Machine-learning estimates, not calculations

At the ML-HSE level, a vacancy of O next to interstitial Li in monoclinic HfO2 [P21/c] shows an association energy for V$_\text{O}$[−1] + Li$_\text{i}$[0] -> (V$_\text{O}$–Li$_\text{i}$)[−1] (positive = bound) of 1.51 eV.
According to estimated HSE, the Cl-S pair (Cl$_\text{C}$–S$_\text{Si}$) in 4H-SiC (remark: shallow levels aren't counted) has a (+3/+2) charge transition level above the VBM of 1.64 eV.